Learned estimates of DFT results for known or invented materials (not simulated directly)

ML-r2SCAN run on Fe6Sn3Ru2W [P-1] finished: σ_abs/V for a small spherical nanoparticle in water at λ = 700–1350 nm = 4.42 μm²/μm³